Surrogate-model predictions

Ni3C(10-14) [R-3c] on top of Co(111) [Fm-3m] | ML-r²SCAN+rVV10 | work of separation (WoS): 4.27 J/m²
I4/mcm CoSn2(110) on R-3c AlF3(01-12) | ML-r²SCAN+rVV10 (remark: this method failed a lab check: work of separation) | work of separation (WoS): 0.41 J/m²
HgIn(10-14) [R-3m] on top of SrHfO3(010) [Pnma] | ML-r²SCAN+rVV10 (remark: this method failed a lab check: work of separation) | work of separation (WoS): 0.77 J/m²
Pb(100) [Fm-3m] on top of KCl(100) [Fm-3m] | ML-r²SCAN+rVV10 (remark: this method failed a lab check: work of separation) | work of separation (WoS): 0.24 J/m²
Nb2C(100) [Pnma] on top of Ca4Bi2O(001) [I4/mmm] | ML-r²SCAN+rVV10 (remark: this method failed a lab check: work of separation) | work of separation (WoS): 1.87 J/m²
Ta2C(01-11) [P-3m1] on top of Cu2ZnSiS4(010) [Pmn21] | ML-r²SCAN+rVV10 (remark: this method failed a lab check: work of separation) | work of separation (WoS): 1.57 J/m²
Co2FeAl(100) [Fm-3m] on top of Cr(100) [Im-3m] | ML-r²SCAN+rVV10 | work of separation (WoS): 4.27 J/m²
LaCuO3(10-14) [R-3c] on top of BaH2(100) [Pnma] | ML-r²SCAN+rVV10 (remark: this method failed a lab check: work of separation) | work of separation (WoS): 1.75 J/m²
La(111) on MgWO4(010) (wolframite structure) | ML-r²SCAN+rVV10 (remark: this method failed a lab check: a work of adhesion's change between two substrates) | interfacial cleavage energy: 1.25 J/m²
Ta(110) [Im-3m] on top of HfH2(112) [I4/mmm] | ML-r²SCAN+rVV10 | work of separation (WoS): 3.12 J/m²
LaGa2(10-12) [P6/mmm] on top of CoSi(100) [P213] | ML-r²SCAN+rVV10 | work of separation (WoS): 2.66 J/m²
Ta(110) [Im-3m] on top of IrO2(110) [P42/mnm] | ML-r²SCAN+rVV10 | work of separation (WoS): 5.13 J/m²
Ni3B(010) [Pnma] on top of TaS2(0001) [P63/mmc] | ML-r²SCAN+rVV10 | work of separation (WoS): 2.24 J/m²
I4/mmm TiAl3(001) on P63/mmc MnAs(10-10) | ML-r²SCAN+rVV10 | work of separation (WoS): 2.33 J/m²
Pnnm PtGe2(110) on I4/mcm Ta2Si(112) | ML-r²SCAN+rVV10 | work of separation (WoS): 3.36 J/m²
Ta2Se(001) [P4/nmm] on top of Pr2O2Te(103) [I4/mmm] | ML-r²SCAN+rVV10 (remark: this method failed a lab check: work of separation) | work of separation (WoS): 0.5 J/m²
Zr2Si(001) [I4/mcm] on top of BaHfN2(001) [P4/nmm] | ML-r²SCAN+rVV10 (remark: this method failed a lab check: work of separation) | work of separation (WoS): 0.94 J/m²
NbGa3(001) [I4/mmm] on top of ZnGa2Se4(100) [I-4] | ML-r²SCAN+rVV10 (remark: this method failed a lab check: work of separation) | work of separation (WoS): 1.15 J/m²
PdGe(011) [Pnma] on top of PrPt2(100) [Fd-3m] | ML-r²SCAN+rVV10 | work of separation (WoS): 2.77 J/m²
Mg2Ge(110) [Fm-3m] on top of RbCl(110) [Fm-3m] | ML-r²SCAN+rVV10 | work of separation (WoS): 0.57 J/m²
Ti2C(100) [Fd-3m] on top of IrGe4(10-11) [P3121] | ML-r²SCAN+rVV10 | work of separation (WoS): 2.8 J/m²
Ni3Sn4(100) [C2/m] on top of SrF2(111) [Fm-3m] | ML-r²SCAN+rVV10 (remark: this method failed a lab check: work of separation) | work of separation (WoS): 0.62 J/m²
BaSrTi2O6(110) [I4mm] [perovskite (100)] on top of CaZrO3(010) [Pnma] | ML-r²SCAN+rVV10 | work of separation (WoS): 2.97 J/m²
ZrSiSe(001) [P4/nmm] on top of ThNiSn(110) [F-43m] | ML-r²SCAN+rVV10 (remark: this method failed a lab check: work of separation) | work of separation (WoS): 1.06 J/m²